These calculated values have been blurred a little, so none is exact.

The short answer is that the approximate r2SCAN meta-GGA 3D migration barrier for antimony hopping between interstitial positions in cubic cadmium(II) telluride (F-43m, #216, zinc-blende, +3 charge state) is 0.54 eV.
With the approximate r2SCAN meta-GGA functional, the migration barrier within the (0 0 1) plane for diffusion of the Mg_Ta-V_Ta complex in hexagonal tantalum(III) nitride (P-6m2, #187, WC-type) works out to 3.5 eV.
Modelling nickel hopping between interstitial positions in hexagonal gallium mononitride (P6_3mc, #186, wurtzite, neutral) with approximate r2SCAN meta-GGA, one finds that the migration barrier within the (0 0 1) plane is about 0.9 eV.
Property: migration barrier within the (0 0 1) plane; system: Ru migration by the interstitial mechanism in TiO2 (P42/mnm, rutile, charge +4, unpaired electrons: 2) (remark: r2SCAN's barrier changed by -0.53 eV from the smaller supercell to the larger, so it may not be converged in the cell's size); approximate r2SCAN meta-GGA value: about 1.94 eV.
In the approximate HSE06 hybrid DFT description of silicon hopping between interstitial positions in cubic zinc monosulfide (F-43m, #216, zinc-blende, +4 charge state) (remark: In r2SCAN a form with the displaced host atom further from the guest, or the host further rearranged, lies up to 0.5 eV below the lowest compact form), the 3D migration barrier is about 2.2 eV.
Question: For manganese hopping between interstitial positions in cubic SiGe (F-43m, #216, ordered zinc-blende, neutral, unpaired electrons: 3), what is the 3D migration barrier in approximate r2SCAN meta-GGA? Answer: 0.71 eV.
The approximate r2SCAN meta-GGA prediction for the Em along [0 0 1] of Co migration by the interstitial mechanism in ZrSiO4 (I41/amd, zircon-type, charge +1, unpaired electrons: 2) (remark: By the program's test, r2SCAN's top is a crossing of two electronic states, and not a smooth saddle) is about 0.7 eV.
The value we adopt for the approximate HSE06 hybrid DFT Em along [0 0 1] of diffusion of the Sn_Zr-V_Zr complex in monoclinic zirconium(IV) oxide (P2_1/c, #14, monoclinic, -4 charge state) is about 2.17 eV.
Going by approximate HSE06 hybrid DFT, the migration barrier within the (0 1 -1) plane for diffusion of the Si_Zr-V_Zr complex in monoclinic zirconium(IV) oxide (P2_1/c, #14, monoclinic, -4 charge state) should be about 5.18 eV.
This section concerns Sb migration by the interstitial mechanism in Y3Al5O12 (Ia-3d, garnet, charge -1) (remark: In r2SCAN a form with the displaced host atom further from the guest, or the host further rearranged, lies up to 0.4 eV below the lowest compact form; The lowest form's or the saddle's largest moves, in the smaller cell and then in HSE06, add up to over 0.8 Å, so HSE06's value is less sure), whose 3D migration barrier in approximate r2SCAN meta-GGA is 0.77 eV.
Note on copper hopping between interstitial positions in hexagonal tungsten(IV) selenide (P6_3/mmc, #194, bulk 2H, +1 charge state): migration barrier within the (0 0 1) plane with approximate r2SCAN meta-GGA is about 0.03 eV.
For Si migration by the interstitial mechanism in BeO (P63mc, wurtzite, charge 0) (remark: The test that the top is a first-order saddle didn't settle), the migration barrier within the (0 0 1) plane expected from approximate HSE06 hybrid DFT is about 1.0 eV.
Checked the approximate HSE06 hybrid DFT 3D migration barrier for beryllium hopping between interstitial positions in rhombohedral aluminum(III) oxide (R-3c, #167, corundum, +2 charge state) and got 1.69 eV.
In this work, the migration barrier within the (0 0 1) plane for hydrogen hopping between interstitial positions in hexagonal boron nitride (P6_3/mmc, #194, hexagonal, -1 charge state) at the approximate r2SCAN meta-GGA level is about 0.69 eV.
Q: What is the approximate HSE06 hybrid DFT Em along [0 0 1] for lithium hopping between interstitial positions in tetragonal zirconium(IV) silicate (I4_1/amd, #141, zircon-type, +1 charge state)? A: 0.06 eV.
Within the approximate r2SCAN meta-GGA approximation, the 3D migration barrier for bromine hopping between interstitial positions in cubic red copper oxide (Pn-3m, #224, cuprite, +1 charge state) (remark: The lowest form's or the saddle's largest moves, in the smaller cell and then in HSE06, add up to over 0.8 Å, so HSE06's value is less sure; At the lowest form the closed shell isn't the lowest electronic state; In r2SCAN, at the lowest form, the triplet lies only +0.01 eV from the closed shell before it relaxes, and no path was calculated in it) takes the value about 0.40 eV.
